Estimated by a model fitted to DFT

Calculations on a Be–Ta defect pair (BeSi–TaSi) in beta-N₄Si₃ with ML-estimated HSE06 yield an association energy (Be_Si× + Ta_Si• -> (Be_Si–Ta_Si)•, > 0 is attractive) of 0.55 eV.
With ML-estimated r2SCAN, we obtain for Cl hopping between interstitial positions in Si (-1 charge state) a migration barrier of 1.21 eV.
With ML-HSE06, we obtain for an Al–Ca defect pair (AlZr–CaHf) in HfO₄Zr (space group Pc) (an ordered alloy) an association energy (Fermi energy at mid-gap, > 0 is attractive) of -0.08 eV.
With surrogate HSE06, we obtain for a Nb–Si defect pair (NbHf–SiO) in o-HfO₂ (space group Pca2₁) (remark: shallow levels aren't counted) a trap level Et − Ev (+7/+5) of 1.91 eV.
Calculations on Hf on Ge's site next to Li on Ge's site in α-quartz GeO2 (space group P3121) with ML-predicted HSE06 yield an association energy (Hf_Ge× + Li_Ge′′′ -> (Hf_Ge–Li_Ge)′′′, > 0 is attractive) of 0.38 eV.
Calculations on a S–K defect pair (S_O–Kᵢ) in sapphire (Al₂O₃) with ML-predicted HSE06 yield an association energy (S_O× + Kᵢ′ -> (S_O–Kᵢ)′, > 0 is attractive) of 0.63 eV.
Calculations on W migration by the interstitial mechanism in BeO (space group P63mc) (wurtzite, charge +4) with ML-HSE06 yield a migration barrier of 2.92 eV.
With surrogate HSE06, we obtain for a Ga–Co defect pair (Ga_O–Coᵢ) in rutile O₂Sn (remark: shallow levels aren't counted) a trap level Et − Ev (+5/+3) of 1.12 eV.